A fitted model's guesses for materials that may not exist

ML-DFT (r2SCAN) run on glassy 54SrO-46HfO2 (mol%) (remark: a learned potential made the glass) finished: static relative permittivity εr = 14.8
ML-DFT (r2SCAN) run on melt-quenched amorphous Ag21Ge17Ta62 (remark: a learned potential made the glass) finished: static relative permittivity εr = 19.2
ML-DFT (r2SCAN) run on amorphous Mo46Al43Zr11 oxide (remark: a learned potential made the glass) finished: static relative permittivity εr = 11.0
ML-DFT (r2SCAN) run on glassy Ge42S27Te31 (remark: a learned potential made the glass) finished: static relative permittivity εr = 19.3
ML-DFT (r2SCAN) run on amorphous La57Zr17Hf15Ti11 oxide (remark: a learned potential made the glass) finished: static relative permittivity εr = 24.3
ML-DFT (r2SCAN) run on amorphous P58Te42 oxide (remark: a learned potential made the glass) finished: static relative permittivity εr = 13.1
ML-DFT (r2SCAN) run on glassy 53.7HfO2-41.1TiO2-5.3Al2O3 (mol%) (remark: a learned potential made the glass) finished: static relative permittivity εr = 21.2
ML-DFT (r2SCAN) run on glassy 76Al2O3-12Ga2O3-12Nb2O5 (mol%) (remark: a learned potential made the glass) finished: static relative permittivity εr = 10.6